# Learned estimates of DFT results for possibly hypothetical materials (not first-principles results)

Within ML-r2SCAN, LiZnBS₃ (space group Cc) is found to have a static dielectric constant of 7.8.
Within ML-r2SCAN+U and HSE06, SrCuMn2O5 (space group P21/m) is found to have a static dielectric constant of 13.7.
Within ML-r2SCAN, ordered Na₁.₅Li₁.₅P (space group P6₃/m) is found to have a static dielectric constant of 12.4.
Ba₂SrCr₆Ag₃O₂₄ (space group P-1) was studied in ML-r2SCAN, where its static dielectric constant equals 11.4.
PuMn₃Te₃Pb₉O₂₄ (space group C2/m) was studied in ML-r2SCAN+U and HSE06, where its static dielectric constant equals 39.3.
MoO₂(OH)₂ (space group Cmce) was studied in ML-r2SCAN and r2SCAN+rVV10, where its static dielectric constant equals 7.8.
Within ML-r2SCAN+U+rVV10 and HSE06, Fr₂WCl₆ (space group Fm-3m) is found to have a static dielectric constant of 5.07.
Within ML-r2SCAN+U and HSE06, Rb₆CaF₈ (space group Fm-3m) is found to have a static dielectric constant of 5.92.
Within ML-r2SCAN, SmGa4B3N8 (space group P21/c) is found to have a static dielectric constant of 13.3.
Ca₂Pt₃O₈ (space group C2/m) was studied in ML-r2SCAN, where its static dielectric constant equals 9.5.
Within ML-r2SCAN and r2SCAN+rVV10, magnesium orthoborate (space group R-3c) is found to have a static dielectric constant of 7.8.
SnBr2 (space group Pnma) was studied in ML-r2SCAN and r2SCAN+rVV10, where its static dielectric constant equals 35.6.
Within ML-r2SCAN, RbSiIO₆ (space group P-1) is found to have a static dielectric constant of 7.3.
Within ML-r2SCAN, wurtzite-stannite Cu₂HgSiSe₄ is found to have a static dielectric constant of 14.7.
Within ML-r2SCAN, KSbS₃ (space group P4₂/mnm) is found to have a static dielectric constant of 12.0.
Mg3(BO3)As (space group P63/mmc) was studied in ML-r2SCAN, where its static dielectric constant equals 11.2.
Mg₂HfO₄ (space group Pnma) was studied in ML-r2SCAN, where its static dielectric constant equals 14.8.
Within ML-r2SCAN, Ca₂LaZn₂Si₂O₈(AsO₄) (space group I4₁/acd) is found to have a static dielectric constant of 11.8.
Within ML-r2SCAN, zinc diselenite (space group C2/c) is found to have a static dielectric constant of 10.4.
Within ML-r2SCAN, Li₉Pa₃TlOsO₁₅ (space group Pc) is found to have a static dielectric constant of 21.1.
FeV(PO4)2F2 (space group P-1) was studied in ML-r2SCAN+U and HSE06, where its static dielectric constant equals 19.7.
Within ML-r2SCAN and HSE06, RaCu(SeO₃)₂ (space group C2/c) is found to have a static dielectric constant of 7.6.
Within ML-r2SCAN and r2SCAN+rVV10, GeSi2Te5 (space group P21/c) is found to have a static dielectric constant of 11.9.
NaLa2SbO6 (space group Fmmm) was studied in ML-r2SCAN, where its static dielectric constant equals 16.7.
Rb4Lu2MnCl12 (space group R-3m) was studied in ML-r2SCAN+U+rVV10 and HSE06, where its static dielectric constant equals 7.1.
CaFeOTe (space group Cmc2₁) was studied in ML-r2SCAN and HSE06, where its static dielectric constant equals 11.2.
Na₂ZnSnO₄ (space group Pc) was studied in ML-r2SCAN, where its static dielectric constant equals 6.28.
MgSc₂Ga₂O₇ (space group Pm) was studied in ML-r2SCAN, where its static dielectric constant equals 13.5.
Within ML-HSE06, BaZnCu2Ge2O8 (space group Pnma) is found to have a static dielectric constant of 10.0.
chromium vanadate (space group Imma) was studied in ML-r2SCAN+U, with HSE06's ε∞, where its static dielectric constant equals 18.9.
Tl₂CrF₅ (space group Pca2₁) was studied in ML-r2SCAN, where its static dielectric constant equals 14.9.
C₁₈H₁₀Nb₂CuO₁₄ (space group P-1) was studied in ML-r2SCAN+rVV10 and HSE06, where its static dielectric constant equals 5.26.